Estimated by a model fitted to DFT

P-3m1 MgBr<sub>2</sub>(0001)/Pnma SrZnO<sub>2</sub>(001)
functional: surrogate r²SCAN+rVV10
work of separation: 0.4 J/m²

C2/m CuAl(10-1) on Pnma BaCu2Se2(001)
functional: surrogate r²SCAN+rVV10
remark: this method failed a lab check: work of separation
work of separation: 2.4 J/m²

P6<sub>3</sub>/mmc Tc(10-11)/C2/m TaTe<sub>2</sub>(20-1)
functional: surrogate r²SCAN+rVV10
work of separation: 1.7 J/m²

P4/nmm ThOS(001)/F-43m AlP(100)
functional: surrogate r²SCAN+rVV10
work of separation: 1.1 J/m²

P6<sub>3</sub>/mmc PtSn(10-10)/P6<sub>3</sub>/mmc MoS<sub>2</sub>(0001)
functional: surrogate r²SCAN+rVV10
remark: this method failed a lab check: work of separation
work of separation: 0.5 J/m²

I4/m Ti<sub>5</sub>Te<sub>4</sub>(100)/P4<sub>2</sub>/nmc HfO<sub>2</sub>(100)
functional: surrogate r²SCAN+rVV10
remark: this method failed a lab check: work of separation
work of separation: 0.8 J/m²

Li(110) bonded to MoC(10−11)
functional: surrogate r²SCAN+rVV10
remark: this method has passed no lab check, and failed one on pairs that react
work of separation: 2.1 J/m²

Pbcn W2C(111) on Pm-3n Mo3Si(100)
functional: surrogate r²SCAN+rVV10
work of separation: 4.9 J/m²